Machine-learning estimates, not calculations

surrogate r2SCAN+rVV10 predicts that Pnma SrCaSi(100) on Pm-3m Ca3PN(100) has a W$_{sep}$ of 1.33 J m-2.

surrogate r2SCAN+rVV10 predicts that ZnO$_2$H$_2$(101) on top of BaS(100) has a W$_{sep}$ of 0.62 J m-2.

surrogate r2SCAN+rVV10 predicts that Ta$_2$N(11$\bar{2}$$\bar{1}$) on top of Cu$_3$Sn(100) has a W$_{sep}$ of 2.88 J m-2.

surrogate r2SCAN+rVV10 gives P4/mmm CoPt(001) on P4mm BaTiO3(100) (remark: this method failed a lab check: work of separation) a W$_{sep}$ of 1.98 J m-2.

surrogate r2SCAN+rVV10 gives YF$_3$(101) on top of trigonal La$_2$O$_3$(0001) a W$_{sep}$ of 1.24 J m-2.

surrogate r2SCAN+rVV10 predicts that NdS(100) on top of RbCaF$_3$(100) (remark: this method failed a lab check: work of separation) has a W$_{sep}$ of 0.69 J m-2.

surrogate r2SCAN+rVV10 gives V$_3$Sb(110) on top of LaInO$_3$(100) (remark: this method failed a lab check: work of separation) a W$_{sep}$ of 3.31 J m-2.

surrogate r2SCAN+rVV10 gives MgIn$_2$S$_4$(100) on top of Cu$_2$HgGeS$_4$(001) a W$_{sep}$ of 0.46 J m-2.

surrogate r2SCAN+rVV10 gives WC(11$\bar{2}$0) on top of tetragonal ZrO$_2$(100) (remark: this method failed a lab check: work of separation) a W$_{sep}$ of 2.44 J m-2.

surrogate r2SCAN+rVV10 predicts that BiTi$_8$O$_7$(010) on top of Li$_2$PdO$_2$(001) (remark: this method failed a lab check: work of separation) has a W$_{sep}$ of 1.58 J m-2.

surrogate r2SCAN+rVV10 gives P4132 Mo3Al2C(100) on Pm-3m RbCaF3(100) (remark: this method failed a lab check: work of separation) a W$_{sep}$ of 1.12 J m-2.

surrogate r2SCAN+rVV10 predicts that Ir$_2$P(100) on top of Mo(110) has a W$_{sep}$ of 6.36 J m-2.

surrogate r2SCAN+rVV10 predicts that TaNi$_3$(010) on top of LaH$_2$(110) has a W$_{sep}$ of 2.6 J m-2.

surrogate r2SCAN+rVV10 predicts that Hf(10$\bar{1}$1) on top of CoGe(100) has a W$_{sep}$ of 4.8 J m-2.

surrogate r2SCAN+rVV10 gives BiNbO$_4$(010) on top of SrCu$_2$O$_2$(100) a W$_{sep}$ of 1.11 J m-2.

surrogate r2SCAN+rVV10 predicts that IrGe(101) on top of Sb$_2$Te$_3$(0001) (remark: this method failed a lab check: work of separation) has a W$_{sep}$ of 1.14 J m-2.

surrogate r2SCAN+rVV10 gives P6/mmm LaZn5(10-10) on P21212 Pd7Se4(110) a W$_{sep}$ of 3.14 J m-2.

surrogate r2SCAN+rVV10 gives CoB(110) on top of NbPd$_3$(101) a W$_{sep}$ of 5.11 J m-2.

surrogate r2SCAN+rVV10 gives the Ce(111)/HfC(001) interface (remark: this method has passed no lab check, and failed one on pairs that react) a W$_{sep}$ of 2.34 J m-2.

surrogate r2SCAN+rVV10 gives Rh(110) on top of Mg$_3$Nb$_6$O$_{11}$(11$\bar{2}$0) (remark: this method failed a lab check: work of separation) a W$_{sep}$ of 2.58 J m-2.

surrogate r2SCAN+rVV10 predicts that I-4 ZnGa2Te4(100) on P63/mmc LaSeF(10-10) has a W$_{sep}$ of 0.31 J m-2.

surrogate r2SCAN+rVV10 gives Pmc21 InGaN2(010) [wurtzite (10-10)] on C2/c BiO2(100) a W$_{sep}$ of 1.18 J m-2.

surrogate r2SCAN+rVV10 gives LaOF(100) on top of cubic CdS(110) a W$_{sep}$ of 1.17 J m-2.

surrogate r2SCAN+rVV10 gives the Pt$_3$Sn(111)/B-terminated ZrB$_2$(0001) interface (remark: this method has passed no lab check, and failed one on pairs that react) a W$_{sep}$ of 3.66 J m-2.